Output of a DFT surrogate for real and hypothetical materials:

crystal; symmetry; method; optical reflectivity R at 650 nm [%]
Y2Cu8InSn; P-4m2; ML-DFT-r2SCAN; 65.1
Y2Si6Pt5; P-4; ML-DFT-r2SCAN; 45.0
LuPdSc; C2/m, no. 12; ML-DFT-r2SCAN; 54.9
Au₄Cu₅Ni; P4/mmm, no. 123; ML-DFT-r2SCAN; 72.6
InMg₃; Pm3̄m, no. 221; ML-DFT-r2SCAN; 83.9
Cu₅YZn₇; Imm2, no. 44; ML-DFT-r2SCAN; 77.3
SrCaMgAs; F-43m; ML-DFT-r2SCAN; 34.6
Ag₅Sn₃; Cmmm, no. 65; ML-DFT-r2SCAN; 76.9
MgRh₄Zn₃; P4/mmm, no. 123; ML-DFT-r2SCAN; 49.0
InP₈Rh₅; F4̄3m, no. 216; ML-DFT-r2SCAN; 43.7
AlScSn₂; P4̄m2, no. 115; ML-DFT-r2SCAN; 65.4
C₃RuSr; P2/m, no. 10; ML-DFT-r2SCAN; 41.6
Ga₂HfPdZn₂; P1̄, no. 2; ML-DFT-r2SCAN; 56.7
GaNRuSr₂; P4/mmm, no. 123; ML-DFT-r2SCAN; 65.7
Ge₂Nb₈RhZr₄; I4̄2m, no. 121; ML-DFT-r2SCAN; 61.9
Sc2Ag2Au; P4/mbm; ML-DFT-r2SCAN; 52.8
IrNd₃Zn₁₃Zr; Pmn2₁, no. 31; ML-DFT-r2SCAN; 58.4
Ga₆Ni₂Pt₂₁Ru₂Y₄; Pm, no. 6; ML-DFT-r2SCAN; 60.3
Ge₂Si₂Zr₅; Cmce, no. 64; ML-DFT-r2SCAN; 48.0
Au₄Ca₂Nb₃; Cmce, no. 64; ML-DFT-r2SCAN; 59.2
ScY₂Zn₂; C2/m, no. 12; ML-DFT-r2SCAN; 55.6
InSe₆V₃; P6₃/mcm, no. 193; ML-r²SCAN+rVV10; 35.0
TiAlGa2Cu7Pt4; C2; ML-DFT-r2SCAN; 59.5
Mg₃NiZr; Pnma, no. 62; ML-DFT-r2SCAN; 57.5